Estimated by a model fitted to DFT

{"formula": "foordite SnNb2O6(100) covered by orthorhombic SrCaGe(001)", "xc": "ML-predicted r2SCAN+rVV10", "work of separation [J/m²]": 1.47}